Machine-learning estimates, not calculations

Fm-3m Ca(100) on Pm-3m Rb3AuO(110)
functional: estimated r2SCAN+rVV10
remark: this method failed a lab check: work of separation
work of separation: 1.42 J/m²

vanadium aluminum carbide (0001) (P63/mmc)/silver chloride (110) (Fm-3m) interface
functional: estimated r2SCAN+rVV10
remark: this method failed a lab check: work of separation
work of separation: 2.54 J/m²

Im-3m Nb(110) on Pm-3n Mo3Si(111)
functional: estimated r2SCAN+rVV10
work of separation: 4.5 J/m²

I4/mcm Hf2Si(101) on I-4 Zr3Te(110)
functional: estimated r2SCAN+rVV10
work of separation: 3.61 J/m²

copper niobium selenide (100) (P-43m)/lithium cobalt oxide (10-14) (R-3m) interface
functional: estimated r2SCAN+rVV10
work of separation: 0.85 J/m²

nickel monoboride (110) (Cmcm)/titanium disilicide (021) (Cmcm) interface
functional: estimated r2SCAN+rVV10
work of separation: 3.29 J/m²

bismuth dioxide (100) (C2/c)/RuAl2 (111) (Fddd) interface
functional: estimated r2SCAN+rVV10
work of separation: 4.28 J/m²

YNi2 (110) (Fd-3m)/tantalum dioxide (100) (P42/mnm) interface
functional: estimated r2SCAN+rVV10
work of separation: 2.39 J/m²

dirhodium phosphide (110) (Fm-3m)/copper germanium selenide (010) (Cc) interface
functional: estimated r2SCAN+rVV10
remark: this method failed a lab check: work of separation
work of separation: 1.91 J/m²

P6/mmm HfB2(0001) on R-3m B6O(0001)
functional: estimated r2SCAN+rVV10
remark: this method failed a lab check: work of separation
work of separation: 5.23 J/m²

tantalum nitride (10-11) (P-62m)/Nb3B2 (110) (P4/mbm) interface
functional: estimated r2SCAN+rVV10
work of separation: 4.21 J/m²

BaAg5 (0001) (P6/mmm)/SrMg (100) (Pm-3m) interface
functional: estimated r2SCAN+rVV10
work of separation: 1.84 J/m²

niobium phosphide (103) (I41md)/potassium (100) (Im-3m) interface
functional: estimated r2SCAN+rVV10
work of separation: 1.13 J/m²

molybdenum phosphide (10-10) (P-6m2)/neodymium oxide (01-11) (P-3m1) interface
functional: estimated r2SCAN+rVV10
remark: this method failed a lab check: work of separation
work of separation: 1.11 J/m²

PdHg (111) (P4/mmm)/zirconium monogermanide (001) (Pnma) interface
functional: estimated r2SCAN+rVV10
work of separation: 2.49 J/m²

yttrium disilicide (001) (I41/amd)/iron platinum (001) (P4/mmm) interface
functional: estimated r2SCAN+rVV10
work of separation: 5.41 J/m²

Ti3O (0001) (P-31c)/AuZn (110) (Pm-3m) interface
functional: estimated r2SCAN+rVV10
work of separation: 3.81 J/m²

gold (100) (Fm-3m)/SrAg5 (0001) (P6/mmm) interface
functional: estimated r2SCAN+rVV10
work of separation: 2.61 J/m²

cobalt (100) (Fm-3m)/lead iodide (0001) (P63mc) interface
functional: estimated r2SCAN+rVV10
remark: this method failed a lab check: work of separation
work of separation: 0.83 J/m²

copper diselenide (101) (Pnnm)/BaMg2As2 (10-11) (P-3m1) interface
functional: estimated r2SCAN+rVV10
remark: this method failed a lab check: work of separation
work of separation: 0.69 J/m²

I4/mcm Zr2Si(101) on I4/mcm Hf2Ge(101)
functional: estimated r2SCAN+rVV10
work of separation: 3.85 J/m²

calcium (001)/magnesium tungstate (010) (wolframite type) interface
functional: estimated r2SCAN+rVV10
remark: this method failed a lab check: a work of adhesion's change between two substrates
work of separation: 1.41 J/m²

ZrW2 (100) (Fd-3m)/cesium chloride (100) (Pm-3m) interface
functional: estimated r2SCAN+rVV10
remark: this method failed a lab check: work of separation
work of separation: 0.9 J/m²

aluminum (111) (Fm-3m)/copper selenophosphate (010) (Pmn21) interface
functional: estimated r2SCAN+rVV10
remark: this method failed a lab check: work of separation
work of separation: 1.05 J/m²